According to ML-r2SCAN, V₄Mo₃Ru (P4/mmm) has an imaginary dielectric function ε_2 (interband only) at 3 eV of 25.4.

According to ML-r2SCAN, Sc3MgAu2 (Pmc21) has an imaginary dielectric function ε_2 (interband only) at 3 eV of 10.3.

At the ML-r2SCAN level, TaNbPtSb (P21/m) shows an imaginary dielectric function ε_2 (interband only) at 3 eV of 18.1.

At the ML-r2SCAN level, RbV₃Ir₂O₁₂ (Cmmm) shows an imaginary dielectric function ε_2 (interband only) at 3 eV of 3.32.